Rough figures, taken from calculations and perturbed at random.

For the vacancy-silicon pair (V_Al–Si_Al) in rhombohedral perovskite lanthanum aluminum oxide (remark: the host may rearrange around Si_Al–v_Al(0)), approximate HSE gives the metastable transition level below conduction band (0/-1) as about 3.8 eV.
With the approximate r2SCAN+rVV10 with HSE06 band edges functional, the electron barrier from the lower sheet into the upper for the 2D heterostructure PbFI/MoTe2 works out to -0.5 eV.
For the energy relative to the main interface site (in place of Al, in the interior of AlN) of the Fe-for-Al or Fe-for-Ga substitution at the heterointerface of AlN on (0001)-oriented GaN (impurity sheet density 2.85×10¹⁴ cm⁻²), approximate r²SCAN yields about -0.05 eV.
What does approximate HSE give for the binding energy (positive if they attract) (between neutral defects) of the zinc-tellurium pair (Zn_Si–Te_Si) in silicon? about 3.4 eV.
The table lists the approximate r²SCAN segregation energy per defect for a Σ3(112) grain boundary in Mo with S for its roomy atom as about -1.48 eV.
When the nitrogen-aluminum pair (N_O–Al_Zn) in zinc(II) oxide is treated with approximate HSE, the binding energy (positive if they attract) (between neutral defects) is 1.4 eV.
For a system consisting of diffusion of the Al_Ti-V_Ti complex in titanium mononitride (remark: The lowest form has the vacancy as far from the guest as the definition allows, so they may repel, and be kept together only by the definition), the approximate r²SCAN top of the highest hop in which the guest moves is 2.24 eV.
Q: What is the approximate r²SCAN segregation energy (from the interior of GaAs) for the Bi-on-As substitutional defect at the interface of AlAs on (001)-oriented GaAs (impurity sheet density 0.78×10¹⁴ cm⁻²)? A: -0.01 eV.
Next is W on Hf's site next to a vacancy of O in monoclinic HfO2 (P21/c) (remark: some electrons of W_Hf–v_O(-3) may be the host's own), where approximate HSE puts the binding energy (positive if they attract) (W_Hf(-1) + v_O(-2) → W_Hf–v_O(-3)) at 2.37 eV.
With approximate r2SCAN+rVV10 with HSE06 band edges, the hole barrier from the lower sheet into the upper for Mo0.75W0.25Te2 on PbI2 (remark: this method failed a lab check: barrier for holes) is about -2.1 eV.
For Ge migration by the vacancy mechanism in Ir (Fm-3m, fcc, on Ir's site, paired with a vacancy of Ir), the vacancy formation energy at the approximate r²SCAN level of theory is about 1.37 eV.
